Please note that all values here are machine-learned estimates of the indicated method's results, not actual calculations or measurements. Some random noise has been added.

For the minimum segregation energy (interface minus semiconductor interior, at the most favourable site) of one Pt atom in an interstitial position sitting between the RhSb film and the Si(001) surface (remark: an idealized interface), surrogate r2SCAN yields -2.7 eV.
Surrogate r2SCAN puts the bulk-to-interface transfer energy (dopant energy at the best interface site minus that in the semiconductor) for one In atom in place of a host Si atom placed at the Re (hcp)-on-SiGe(110) interface (remark: an idealized interface) at -1.1 eV.
Within the surrogate r2SCAN approximation, the minimum segregation energy (interface minus semiconductor interior, at the most favourable site) for interstitial S located at the Si(001)/amorphous Al2Hf2O7 boundary (remark: an idealized interface; a learned potential made the glass) takes the value about -2.41 eV.
The segregation energy (negative when the best interface site is more stable than a site inside the semiconductor) that surrogate r2SCAN assigns to an extra Hf atom between lattice sites at the ZrSi2/SiGe(110) interface (remark: an idealized interface) is -3.42 eV.
The predicted segregation energy for an interstitial Au atom at the buried interface of amorphous Al0.6Si0.4O1.7-covered Si(001) (remark: an idealized interface; a learned potential made the glass), using surrogate r2SCAN, is -0.99 eV.
Here the bulk-to-interface segregation energy for N at an interstitial site placed at the Nb-on-SiGe(001) interface (remark: an idealized interface) is given by surrogate r2SCAN as -1.5 eV.
The surrogate r2SCAN number for the interface segregation energy of the Pt interstitial at the Si(110) face beneath a layer of ErBi (remark: an idealized interface) is -2.52 eV.
In this work, the best-site segregation energy (interface minus semiconductor interior) for an extra Mo atom between lattice sites at the Si(001) face beneath a layer of ScRu (remark: an idealized interface) at the surrogate r2SCAN level is about -2.18 eV.
The value we adopt for the surrogate r2SCAN interface segregation energy of a single Li interstitial at the boundary between Ge(001) and a film of ScRu (remark: an idealized interface) is about -0.66 eV.
With exchange and correlation described by surrogate r2SCAN, the segregation energy (dopant energy at the best interface site minus that inside the semiconductor) for Bi at a site normally held by Si sitting between the RuO2 film and the Si(110) surface (remark: an idealized interface) is -0.7 eV.
At the surrogate r2SCAN level, the interface segregation energy (lowest-energy interface site minus semiconductor bulk site) for Al at an interstitial site in the interfacial region of Mo (bcc)/Si(001) (remark: an idealized interface) is -1.38 eV.
With exchange and correlation described by surrogate r2SCAN, the interfacial dopant segregation energy for Cl at an interstitial site at the junction of PdGa and Si(111) (remark: an idealized interface) is -2.8 eV.
As for Ge at a site normally held by Si at the interface of Si(110) with an overlayer of PdCu3 (relaxed from COD 5910109) (remark: an idealized interface), the energy of segregation (dopant at the optimal interface site minus dopant in the semiconductor) with surrogate r2SCAN comes out at about 0.0 eV.
Modelling the Pd_i defect at the interface of Ni2Si on SiGe(001) (remark: an idealized interface) with surrogate r2SCAN, one finds that the segregation energy per dopant atom is -1.82 eV.
For reference, the surrogate r2SCAN best-site segregation energy for one N atom in an interstitial position at the interface of Ta on Ge(111) (remark: an idealized interface) is -5.2 eV.
Method: surrogate r2SCAN; property: segregation energy (best interface site versus semiconductor bulk, negative values favour pile-up); structure: an interface between TaN and Si(111) containing the Ti_i defect (remark: an idealized interface); value: -1.6 eV.
